A fitted model's guesses for real and hypothetical materials (not first-principles results)

ML-r2SCAN+rVV10 with HSE06 band edges run on Fm-3m Mg2Sn(111) on F-43m ScAuSn(110) finished: valence-band edge of Mg₂Sn above that of ScAuSn = -0.34 eV
ML-r2SCAN+rVV10 with HSE06 band edges run on cubic SrSe(100) with an orthorhombic Sr₂Ge(001) overlayer finished: valence-band edge of Sr₂Ge above that of SrSe = 2.43 eV
ML-r2SCAN+rVV10 with HSE06 band edges run on P-6m2 InSe(0001) on Pa-3 RuTe2(100) finished: valence-band edge of InSe above that of RuTe₂ = -0.03 eV
ML-r2SCAN+rVV10 with HSE06 band edges run on orthorhombic CaTiO₃(001) with a cubic CsH(110) overlayer, coincidence cell 2 finished: valence-band edge of CsH above that of CaTiO₃ = 1.55 eV
ML-r2SCAN+rVV10 with HSE06 band edges run on tetragonal MgSb₂O₆(001) with an orthorhombic Gd₃NbO₇(100) overlayer, coincidence cell 2 (remark: 4f levels left out) finished: valence-band edge of Gd₃NbO₇ above that of MgSb₂O₆ = -0.05 eV
ML-r2SCAN+rVV10 with HSE06 band edges run on monoclinic La₂SiO₅(100) with a cubic KCl(100) overlayer finished: valence-band edge of KCl above that of La₂SiO₅ = -0.89 eV
ML-r2SCAN+rVV10 with HSE06 band edges run on hexagonal K₃Bi(0001) with a monoclinic CuNbO₃(110) overlayer finished: valence-band edge of CuNbO₃ above that of K₃Bi = -1.83 eV
ML-r2SCAN+rVV10 with HSE06 band edges run on tetragonal SnO₂(100) with a cubic PbSe(111) overlayer finished: valence-band edge of PbSe above that of SnO₂ = 3.57 eV